Output of a DFT surrogate for real and hypothetical materials

At the ML-r2SCAN level, the Pd5Sc (0 1 0) surface (space group Cmmm) shows a DFT-r2SCAN adsorption energy of atomic nitrogen of 0.6 eV.

At the ML-r2SCAN level, the (11-1) surface of Ca2Ag2Ga (space group C2/c) shows a DFT-r2SCAN adsorption energy of atomic hydrogen of -0.5 eV.

At the ML-RPBE level, the Au3Be2P (0 0 1) surface (space group P4/mmm) shows an E_ad of S using RPBE of -0.3 eV.

At the ML-r2SCAN level, the (113) surface of LaSc2Ru (space group P4/mmm) shows a DFT-r2SCAN adsorption energy of atomic oxygen of -3.4 eV.

According to ML-r2SCAN, the TaMn3Pd12 (0 0 1) surface (space group I4/mmm) has a DFT-r2SCAN adsorption energy of atomic hydrogen of -0.4 eV.

According to ML-RPBE, the (10-12) surface of MoFeB4 (space group P6/mmm) has an E_ad of N using RPBE of -0.5 eV.

According to an ML model of the study of adsorption in HSE06 (starting from r2SCAN's structures), the Y2PbSnZn2 (3 1 1) surface (space group C2/m) has a DFT-HSE06 adsorption energy of atomic oxygen of -2.0 eV.

At the ML-RPBE level, the La2Zr3Ge4 (1 0 0) surface (space group P21/c) shows an E_ad of O using RPBE of -2.1 eV.

According to ML-RPBE, the Ce2MgZn3Te2S6 (1 1 -1) surface (space group C2/m) has an E_ad of O using RPBE of 0.9 eV.

According to ML-r2SCAN, the K3SbSe2S2 (1 1 0) surface (space group I-43m) has a DFT-r2SCAN adsorption energy of atomic hydrogen of 0.5 eV.

According to ML-RPBE, the Mn4SbTe4As3S6 (2 1 3) surface (space group I-4) has an OH adsorption energy (RPBE) of 0.2 eV.

According to ML-RPBE, the (110) surface of Sc3Ge (space group P42/n) has an E_ad of S using RPBE of -3.4 eV.

At the ML-r2SCAN level, the (100) surface of Nb3Fe4B7 (space group Cmcm) shows a COOH adsorption energy (r2SCAN) of -2.2 eV.

According to ML-r2SCAN, the WMnSi2 (2 0 -1) surface (space group P21) has a H2O adsorption energy (r2SCAN) of -0.8 eV.

At the ML-RPBE level, the CaPd11Al (1 1 0) surface (space group C2/m) shows an E_ad of H using RPBE of -0.5 eV.

At the ML-r2SCAN level, the Sc4Cu9Rh3 (0 0 1) surface (space group Pmmn) shows a DFT-r2SCAN adsorption energy of atomic oxygen of -1.5 eV.